Machine-learning estimates for possibly hypothetical materials (not simulated directly)

With ML-r2SCAN+rVV10, we obtain for RbUOCl4 in C2/m, #12 a hole mass of 43 m_e.

Calculations on the junction between K0.5Na0.5SbO3 and LaGa0.25Sc0.75O3 on a (001) SrHf0.5Sn0.5O3 substrate with an ML model of a dielectric-dependent hybrid with spin–orbit coupling (remark: this method failed a lab check) yield an electron barrier from the first layer into the second of 3.95 eV.

With ML-r2SCAN meta-GGA, we obtain for Cs4Hf3AuAl3H18 in P-1 an electronic permittivity by r2SCAN of 4.08.

Calculations on HfC(100) (Fm-3m)/BaSiO3(001) (P2_12_12_1) with ML-r2SCAN+rVV10 with HSE06 band edges (remark: this method failed a lab check) yield an electron barrier of 1.89 eV.

With ML-r2SCAN with HSE06's shift, we obtain for a-TiO2–B2O3 (94.2 mol% TiO2, 5.8 mol% B2O3) (remark: a learned potential made the glass; this method failed a lab check) an estimated Tauc gap of 4.00 eV.

Calculations on C14H30La8O4Sb in P-1 with ML-r2SCAN+rVV10 yield a hole mass of 6.0 m_e.

With ML-r2SCAN+rVV10, we obtain for a-In2O3–ZnO–GeO2–Ga2O3 (23.5 mol% In2O3, 41.6 mol% ZnO, 24.2 mol% GeO2, 10.7 mol% Ga2O3) (remark: a learned potential made the glass) a formation energy of -1.76 eV/atom.

Calculations on MgTi2O5(001) (Cmcm) with an AlF3(10-14) (R-3c) overlayer with ML-r2SCAN+rVV10 (remark: this method failed a lab check) yield a work of separation of 1.26 J/m².

With ML-r2SCAN+rVV10, we obtain for PS in P2_1/c, #14 (remark: without LO-TO splitting) a top optical phonon of 546 cm⁻¹.

With ML-r2SCAN meta-GGA, we obtain for the SrTi4O9 (001) surface in Pmmn, #59 an adsorption energy of H by r2SCAN of 0.41 eV.

With ML-r2SCAN meta-GGA, we obtain for Ti2Co4Si3 in I4mm, #107 (remark: without LO-TO splitting) a top optical phonon of 457 cm⁻¹.

Calculations on amorphous Si64Ti36 oxide with an ML model of a learned potential yield a density of 2.65 g/cm³.

With ML-r2SCAN+rVV10 with HSE06 band edges, we obtain for Cr2O3(0001) (R-3c) with a ZnTe(111)B (F-43m) overlayer a valence offset (film less substrate) of 1.42 eV.

Calculations on amorphous Ge20As41Se39 with ML-r2SCAN meta-GGA (remark: a learned potential made the glass) yield a static dielectric constant of 11.8.

Calculations on the (010) surface of Li2MgZrO4 in Imm2 (from the bulk band edges) with ML-r2SCAN meta-GGA yield an ionization potential of 5.72 eV.

With ML-r2SCAN on a learned potential's paths, we obtain for nitrogen vacancy (V_{N}) diffusion in ordered In0.125Al0.875N in Cm, #8 (ion charge: -3, path: the easiest) a migration barrier of 2.68 eV.